Estimates, from a fitted model

# ML-estimated melting point [kelvin]; ML-estimated formation energy [eV/atom]
Ti2Tl2SiRh: 1312 -0.43
monoclinic GePd<sub>6</sub> (#14): 1397 -0.27
Rb2GeI6: 662 -0.92
tetragonal Cs<sub>3</sub>CdH<sub>5</sub> (#140): 624 -0.26
Zr<sub>4</sub>Pr: 1550 -0.05
Rh<sub>2</sub>NiGa: 1583 -0.42
Cu<sub>3</sub>P<sub>7</sub>: 1061 -0.19
Rh3Fe2Te2: 1304 -0.29